These calculated values have been blurred a little, so none is exact

approximate HSE06 hybrid DFT gives Zn on Si's site next to interstitial F in diamond cubic Si [Fd-3m] an ε(0/+1) − Ev of -0.3 eV.
approximate HSE06 hybrid DFT gives a complex of magnesium at the hafnium position and tantalum at the hafnium position (Mg_Hf–Ta_Hf) in ferroelectric orthorhombic hafnia (remark: the host may rearrange around Mg_Hf–Ta_Hf(+1)) an ε(-1/+1) − Ev of 0.95 eV.
approximate HSE06 hybrid DFT gives aluminum at the zinc position (Al_Zn) in cubic zinc telluride (remark: at or just beyond a band edge in HSE06) an ε(-1/+1) − Ev of 2.87 eV.
approximate HSE06 hybrid DFT gives a complex of fluorine at the oxygen position and nitrogen at the oxygen position (F_O–N_O) in A-lanthana (remark: F_O–N_O(+3) has rearranged away from the named sites; the host may rearrange around F_O–N_O(+3); F_O–N_O(+2) has rearranged away from the named sites; the host may rearrange around F_O–N_O(+2)) an ε(+2/+3) − Ev of 1.95 eV.
approximate HSE06 hybrid DFT gives a complex of an oxygen vacancy and hydrogen at an interstitial site (V_O–H_i) in C-type scandia (remark: at or just beyond a band edge in HSE06) an ε(-2/-1) − Ev of 5.39 eV.
approximate HSE06 hybrid DFT predicts that a complex of lanthanum at the hafnium position and a silicon-on-hafnium antisite defect (La_Hf–Si_Hf) in HfSiO4 (hafnium silicate) [I4_1/amd, No. 141] has an ε(-1/0) − Ev of 1.24 eV.
approximate HSE06 hybrid DFT predicts that a complex of an oxygen vacancy and a silicon vacancy (V_O–V_Si) in ZrSiO4 (zirconium silicate) [I4_1/amd, No. 141] (remark: v_O–v_Si(+2) can rearrange into a lower defect; the host may rearrange around v_O–v_Si(+2); the host may rearrange around v_O–v_Si(+1); v_O–v_Si can rearrange into a lower defect) has an ε(+1/+2) − Ev of 1.48 eV.
approximate HSE06 hybrid DFT gives a complex of cadmium at the gallium position and manganese at the gallium position (Cd_Ga–Mn_Ga) in α-gallium nitride an ε(-1/0) − Ev of 1.34 eV.
approximate HSE06 hybrid DFT predicts that a complex of phosphorus at the sulfur position and a molybdenum vacancy (P_S–V_Mo) in 2H-molybdenum disulphide (remark: P_S–v_Mo(0) can rearrange into a lower defect; P_S–v_Mo(-1) can rearrange into a lower defect; P_S–v_Mo can rearrange into a lower defect) has an ε(-1/0) − Ev of 0.67 eV.
approximate HSE06 hybrid DFT predicts that a complex of phosphorus at the germanium position and a germanium vacancy (P_Ge–V_Ge) in α-quartz germania [P3_121, No. 152] (remark: P_Ge–v_Ge(-3) may not be converged; P_Ge–v_Ge can rearrange into a lower defect) has an ε(-3/-1) − Ev of 4.48 eV.
approximate HSE06 hybrid DFT predicts that C on Si's site next to interstitial N in 4H-SiC [P63mc] (remark: C_Si–N_i(+2) can rearrange into a lower defect; the host may rearrange around C_Si–N_i(+2); C_Si–N_i(+1) can rearrange into a lower defect; the host may rearrange around C_Si–N_i(+1); C_Si–N_i can rearrange into a lower defect) has an ε(+1/+2) − Ev of 1.05 eV.
approximate HSE06 hybrid DFT gives B on Be's site next to a vacancy of O in wurtzite BeO [P63mc] (remark: B_Be–v_O(-3) can rearrange into a lower defect; B_Be–v_O(-5) can rearrange into a lower defect; B_Be–v_O(-5) is lower with its parts further apart; some electrons of B_Be–v_O(-5) may be the host's own; B_Be–v_O(-5) may not be converged; B_Be–v_O can rearrange into a lower defect) an ε(-5/-3) − Ev of 8.62 eV.
approximate HSE06 hybrid DFT gives a complex of an oxygen vacancy and hydrogen at an interstitial site (V_O–H_i) in InGaZnO4 (IGZO) [P2/m, No. 10] (ordered alloy structure) (remark: v_O–H_i(+3) may not be converged) an ε(+1/+3) − Ev of 1.4 eV.
approximate HSE06 hybrid DFT gives a complex of boron at the gallium position and a gallium-on-arsenic antisite defect (B_Ga–Ga_As) in zinc-blende gallium arsenide [F-43m, No. 216] (remark: B_Ga–Ga_As can rearrange into a lower defect) an ε(0/+1) − Ev of -0.13 eV.
approximate HSE06 hybrid DFT predicts that a complex of germanium at the aluminum position and oxygen at the nitrogen position (Ge_Al–O_N) in 2H-aluminum nitride has an ε(0/+2) − Ev of 3.29 eV.
approximate HSE06 hybrid DFT predicts that a complex of germanium at the zirconium position and hafnium at the zirconium position (Ge_Zr–Hf_Zr) in monoclinic zirconium dioxide [P2_1/c, No. 14] has an ε(-2/0) − Ev of 3.43 eV.